This document contains no calculations or measurements, only machine-learned estimates of what each named method would give. Some random noise has been added.

Using ML-predicted r2SCAN, we find that the relaxed work of separation (impurity left on the energetically preferred surface) for a film of Cr(110) on rock salt-type MgO(110) with B impurities at 2.7e14 cm⁻² at the interface (remark: not checked against measurements) is about 2.35 J/m2.
Using ML-predicted r²SCAN+rVV10, we find that the work of separation after relaxation for TaN(110) (rock salt type) covered first with F impurities at 6.1e14 cm⁻² and then with Cr(110) (remark: this method has passed no lab check, and failed one on pairs that react) is 1.3 J/m2.
Method: ML-predicted r²SCAN+rVV10; property: relaxed work of adhesion; structure: an interface holding 9.0 atoms of B per square nanometre between Ru(0001) and B-ended aluminium diboride-type ZrB2(0001) (remark: this method has passed no lab check, and failed one on pairs that react); value: 4.56 J/m2.
ML-predicted r²SCAN+rVV10 puts the interfacial work of separation (both surfaces relaxed, impurity retained by the one that binds it more strongly) for an overlayer of Pt(111) on rutile-type SnO2(110) with 3.1 atoms of H per square nanometre at the buried interface (remark: this method failed a lab check: a work of adhesion's change between two substrates) at 1.3 J/m2.
For reference, the ML-predicted r2SCAN relaxed separation work (lower of the values for leaving the impurity on the film or on the substrate) for the Pd(111)/ζ-Fe2N-type Mo2C(101) interface with 13.0 atoms/nm² of H (remark: not checked against measurements) is about 2.19 J/m2.
Within the ML-predicted r2SCAN approximation, the relaxed work of adhesion for ZrO2(210) (polar orthorhombic hafnia type) covered first with O at a dose of 6.9e14 cm^-2 and then with Mo(110) (remark: not checked against measurements) takes the value 0.94 J/m2.
Using ML-predicted r²SCAN+rVV10, we find that the separation energy per unit area (after relaxation, impurity kept on the side that minimizes the energy) for rutile-type IrO2(110) covered first with 5.0e14 C atoms per square centimetre and then with Ni(111) (remark: this method has passed no lab check, and failed one on pairs that react) is 2.5 J/m2.
Going by ML-predicted r2SCAN, the relaxed adhesion energy (work per area to split the interface, minimized over which surface keeps the impurity) for W(110) on CuAl2-type Ta2B(101) with 4.6 atoms of Mn per square nanometre trapped beneath the film (remark: not checked against measurements) should be 4.6 J/m2.
ML-predicted r²SCAN+rVV10 puts the work of adhesion (energy per area to part the interface into relaxed surfaces, leaving the impurity where the energy is lower) for Rh(001)/fluorite-type ThO2(111) with 5.5e14 Ti atoms per square centimetre between film and substrate (remark: this method failed a lab check: a work of adhesion's change between two substrates) at about 1.8 J/m2.
The table lists the ML-predicted r²SCAN+rVV10 relaxed separation work (lower of the values for leaving the impurity on the film or on the substrate) for Al(111) on C49-type HfSi2(101) with Mn at 10.7 atoms per nm² between them (remark: this method has passed no lab check, and failed one on pairs that react) as about 4.4 J/m2.
When a layer of Li(110) on a substrate of B-ended aluminium diboride-type TiB2(0001) with O at an areal density of 8.8 nm^-2 sandwiched between them (remark: this method has passed no lab check, and failed one on pairs that react) is treated with ML-predicted r²SCAN+rVV10, the relaxed separation energy per unit area is about 0.3 J/m2.
The entry for the Ni(111)/orthorhombic perovskite-type LaInO3(100) junction incorporating 6.4e14 Si atoms per square centimetre (remark: not checked against measurements) records the ML-predicted r2SCAN relaxed work of adhesion as 1.8 J/m2.
Method: ML-predicted r²SCAN+rVV10; property: relaxed work of separation (impurity left on the energetically preferred surface); structure: Pb(001) on Al-ended 211 MAX-type Ti2AlN(0001) with an amount of Mg equivalent to 0.57 ML between them (remark: this method has passed no lab check, and failed one on pairs that react); value: 1.33 J/m2.
